NbN(100)–1L-PtS2 interface / ML-r2SCAN+rVV10 with HSE06 band edges (remark: this method failed a lab check) / Schottky barrier height for electrons 0.89 eV
PdBi2–1L-SnSe interface / ML-r2SCAN+rVV10 with HSE06 band edges (remark: this method failed a lab check) / Schottky barrier height for electrons 0.60 eV
Au(111)–1L-MoTe2 interface / ML-r2SCAN+rVV10 with HSE06 band edges (remark: this method failed a lab check) / Schottky barrier height for electrons 0.62 eV
monolayer BiOBr on ZrTe2 / ML-r2SCAN+rVV10 with HSE06 band edges (remark: this method failed a lab check) / Schottky barrier height for electrons 0.13 eV
Co(10-10)–1L-SnO interface / ML-r2SCAN+rVV10 with HSE06 band edges (remark: this method failed a lab check) / Schottky barrier height for electrons 1.78 eV
Cu3Au(111)–1L-SnSe interface / ML-r2SCAN+rVV10 with HSE06 band edges (remark: this method failed a lab check) / Schottky barrier height for electrons 0.81 eV
WSi2(110)–1L-PdSe2 interface / ML-r2SCAN+rVV10 with HSE06 band edges (remark: this method failed a lab check) / Schottky barrier height for electrons 0.87 eV
Fe(100)–1L-PtSe2 interface / ML-r2SCAN+rVV10 with HSE06 band edges (remark: this method failed a lab check) / Schottky barrier height for electrons 1.17 eV
Pb(111)–1L-MoSSe (Se side down) interface / ML-r2SCAN+rVV10 with HSE06 band edges (remark: this method failed a lab check) / Schottky barrier height for electrons 0.60 eV
NbS2–1L-MoSSe (Se side down) interface / ML-r2SCAN+rVV10 with HSE06 band edges (remark: this method failed a lab check) / Schottky barrier height for electrons 1.84 eV
ZrSiSe–1L-InSe interface / ML-r2SCAN+rVV10 with HSE06 band edges (remark: this method failed a lab check) / Schottky barrier height for electrons 0.83 eV
Mo(110)–1L-SnSe2 interface / ML-r2SCAN+rVV10 with HSE06 band edges (remark: this method failed a lab check) / Schottky barrier height for electrons 0.49 eV
NbSe2–1L-GeS interface / ML-r2SCAN+rVV10 with HSE06 band edges (remark: this method failed a lab check) / Schottky barrier height for electrons 2.14 eV
monolayer PtTe2 on RuAl(110) / ML-r2SCAN+rVV10 with HSE06 band edges (remark: this method failed a lab check) / Schottky barrier height for electrons 0.96 eV
As(01-12)–1L-WS2 interface / ML-r2SCAN+rVV10 with HSE06 band edges (remark: this method failed a lab check) / Schottky barrier height for electrons 0.65 eV
PtTe–1L-PdS2 interface / ML-r2SCAN+rVV10 with HSE06 band edges (remark: this method failed a lab check) / Schottky barrier height for electrons 0.83 eV
Ta(110)–1L-h-BN interface / ML-r2SCAN+rVV10 with HSE06 band edges (remark: this method failed a lab check) / Schottky barrier height for electrons 3.16 eV
monolayer PtTe2 on Pd(111) / ML-r2SCAN+rVV10 with HSE06 band edges (remark: this method failed a lab check) / Schottky barrier height for electrons 1.03 eV
monolayer WS2 on CoSi2(110) / ML-r2SCAN+rVV10 with HSE06 band edges (remark: this method failed a lab check) / Schottky barrier height for electrons 0.79 eV
monolayer PtSe2 on NiSi2(110) / ML-r2SCAN+rVV10 with HSE06 band edges (remark: this method failed a lab check) / Schottky barrier height for electrons 0.82 eV
As(0001)–1L-SnS2 interface / ML-r2SCAN+rVV10 with HSE06 band edges (remark: this method failed a lab check) / Schottky barrier height for electrons 0.20 eV
monolayer MoS2 on Mo(111) / ML-r2SCAN+rVV10 with HSE06 band edges (remark: this method failed a lab check) / Schottky barrier height for electrons 0.72 eV
Ti2CCl2–1L-WSSe (Se side down) interface / ML-r2SCAN+rVV10 with HSE06 band edges (remark: this method failed a lab check) / Schottky barrier height for electrons 1.45 eV
Ti2CCl2–1L-WSi2N4 interface / ML-r2SCAN+rVV10 with HSE06 band edges (remark: this method failed a lab check) / Schottky barrier height for electrons 2.00 eV